Calculated results with some random noise added

Q: What does approximate HSE06 give for diffusing Ti interstitials [+2] in BN [P63/mmc] (hexagonal, unpaired electrons: 2)?
A: The migration barrier (within the (0 0 1) plane) is 0.86 eV.

Task: estimate the approximate HSE06 result for a nearest-neighbor pair of S in place of one N atom and a S_N substitution in 2H-AlN.
Answer: binding energy (positive if they attract) (between neutral defects) -0.21 eV

Task: estimate the approximate HSE06 result for N on O's site next to Sc on Hf's site in polar orthorhombic HfO2.
Answer: energy lowering upon pairing, N_O(+4) + Sc_Hf(-1) → N_O–Sc_Hf(+3) 1.74 eV

Task: estimate the approximate HSE06 result for the C-on-O substitution in the first coordination shell of C on the O sublattice in HfZrO4 [Pc] (an ordered alloy) (remark: a level of C_O–C_O may be missing).
Answer: +2/0 ionization level above the VBM 3.72 eV